Machine-learning estimates, not calculations

We ran ML-predicted r2SCAN+rVV10 on a NiAl(110)/CoGe(110) stack and found that its work of separation is 3.27 J/m². We ran ML-predicted r2SCAN+rVV10 on CoAl(110) on WSi2(101) (molybdenum disilicide type) (remark: this method has passed no lab check, and failed one on pairs that react) and found that its work of separation is 4.18 J/m². We ran ML-predicted r2SCAN+rVV10 on Os(0001) on YF3(010) (β-YF3 type) (remark: this method failed a lab check: a work of adhesion's change between two substrates) and found that its work of separation is 0.44 J/m². We ran ML-predicted r2SCAN+rVV10 on TiAl(101) on Y2SiO5(−111) (X2 oxyorthosilicate type) (remark: this method failed a lab check: a work of adhesion's change between two substrates) and found that its work of separation is 1.47 J/m².